Estimated by a model fitted to DFT

Q: What does surrogate r2SCAN give for interstitial Cl atoms [-1] in Si (Fd-3m) (diamond-cubic)?
A: The activation energy for migration is 1.21 eV.

Q: What does ML-estimated r2SCAN give for diffusing Ge interstitials, q = +2 in rutile TiO2?
A: The hopping barrier for long-range diffusion is 0.79 eV.

Task: estimate the ML-predicted HSE06 result for Mn_i in charge state +2 in CdTe (F-43m) (zinc-blende).
Answer: diffusion barrier 0.59 eV

Task: estimate the ML-r2SCAN result for vacancy-mediated Mn_Si (V_Si partner) carrying total charge +2 in SiC (F-43m) (3C).
Answer: migration barrier 5.11 eV